# Output of a DFT surrogate for materials that may not exist

Sc3Si2O6Cl5 (space group Pm)
functional: ML-r2SCAN
electron effective mass: 7.3 mₑ

amorphous Hf₀.₈Sc₀.₂O₁.₉ on an InGaSb₂ substrate
functional: ML-r2SCAN with hybrid band edges
remark: a learned potential made the glass; this method failed a lab check
CBO (insulator relative to the semiconductor): 2.97 eV